BaAl2As2O (C2) by ML-r2SCANh (remark: without LO-TO splitting) → top optical phonon 700 cm-1
junction between Cd0.9375Zn0.0625Te and Cd0.5625Hg0.4375Te, strained to CdTe (001) by ML-HSE06+SOC (remark: this method failed a lab check) → hole barrier from the first layer into the second -0.22 eV
intermetallic Sc5HfRu6 (Immm), (114) facet by ML-DFT-r2SCAN → work function 3.97 eV
sodium lithium vanadium oxide NaLi2V3O9 (R3m) by ML-r2SCANh → electronic permittivity 3.77
AsGe2Sn6Sr15 (Cmmm) by ML-DFT-r2SCAN → bulk modulus 30.8 GPa
spinel ZnAl2S4(100)/tetragonal MoSi2(110) interface by ML-r2SCAN+rVV10 (remark: this method failed a lab check) → work of separation 1.27 J/m²
non-crystalline Te-Sb-S-Ge (22 at.% Sb, 10 at.% S and 7 at.% Ge, balance Te) by ML-r2SCAN+rVV10 (remark: a learned potential made the glass) → Young's modulus 20.6 GPa
niobium actinium oxide NbAcO4 (I4_1/amd) by ML-r2SCAN, quasi-harmonic to first order → mean linear thermal expansion at 300 K by r2SCAN 3.2 10⁻⁶/K
Re(0001) coating on O-terminated PtCoO2(0001) (delafossite type) by ML-r2SCAN+rVV10 (remark: this method failed a lab check) → work of separation 3.94 J/m²
strontium tantalum niobium sulfide Sr3Ta4Nb2S18 (P1) by ML-DFT-HSE06 → energy of formation -1.30 eV/atom
AgC7Li3N2O6 (P3_121) by ML-DFT-HSE06 → predicted band gap 3.03 eV
anti-bixbyite Mg3P2(110)/cubic SrTiO3(100) junction by ML-r2SCAN+rVV10 with HSE06 band edges → valence offset (film less substrate) 2.49 eV
scandium tantalum bismuth silicide ScTa30Bi18Si5 (R-3m) by ML-DFT-r2SCAN → bulk modulus 95 GPa
GeO6PdTe (P312) by ML-DFT-r2SCAN → predicted band gap 1.77 eV
non-crystalline Si-Ti-Al-O (cation ratio Si:Ti:Al = 91:6:3) by an ML model of a learned potential → density 2.18 g/cm³
RbSc4PoN3O5 (R-3m) by ML-DFT-r2SCAN → bulk modulus 111 GPa